ML-HSE06 + SOC predicts that the GaPSb (Sb content 75%)/In₀.₁₂₅Al₀.₁₈₇₅Ga₀.₆₈₇₅As₀.₅₆₂₅Sb₀.₄₃₇₅ heterojunction (substrate: GaAs(001)) (remark: this method failed a lab check) has a valence band offset Ev(GaP₀.₂₅Sb₀.₇₅) − Ev(In₀.₁₂₅Al₀.₁₈₇₅Ga₀.₆₈₇₅As₀.₅₆₂₅Sb₀.₄₃₇₅) of 0.28 eV. ML-r2SCAN+D3 gives non-crystalline Ge₀.₂Si₀.₂₄Se₀.₅₆ (remark: a learned potential made the glass) an estimated band gap (tail states excluded) of 1.88 eV. ML-r2SCAN+U predicts that cubic Ni₇ZnMg₂₄O₃₂ (Pm3̄m, No. 221) has a G of 128 GPa. ML-r2SCAN gives TiPt8 on AlGaN2(0001) an interfacial energy of 0.78 J/m2. ML-r2SCAN predicts that the (0001) rhombohedral Fe₈Si surface (R3̄, No. 148) has a surface energy γ of 2.55 J/m2. ML-r2SCAN with hybrid band edges gives amorphous B0.9Sc0.1O1.5 on 4H-SiC (remark: a learned potential made the glass; this method failed a lab check) a conduction band offset Ec(B₀.₉Sc₀.₁O₁.₅) − Ec(4H-SiC) of 3.27 eV. ML-r2SCAN predicts that hexagonal PbNa₂O₃ (P6₃/m, No. 176) (remark: without LO-TO splitting) has a highest-frequency Γ mode without LO–TO splitting of 551 cm⁻¹. an ML model of the study of adsorption in HSE06 (starting from r2SCAN's structures) gives the (102) surface of BaAu3Ga (P4/nmm) a CO adsorption energy (HSE06) of -0.38 eV. ML-r2SCAN gives trigonal Rh₄Pt₇Pd₄Sn₂ (P3̄1m, No. 162) an estimated band gap of 0.00 eV. ML-r2SCAN+rVV10 gives non-crystalline As₀.₁₅Sb₀.₄Te₀.₄₅ (remark: a learned potential made the glass) a dens. of 5.82 g/cm^3. ML-r2SCAN gives the (101̄1) D019 AlZr₃ surface a workfunction of 3.66 eV. ML-r2SCAN+rVV10 gives the (101) monoclinic Sb₃PO₆ surface (P2₁/m, No. 11) (from the bulk band edges) an ionisation energy of 5.99 eV.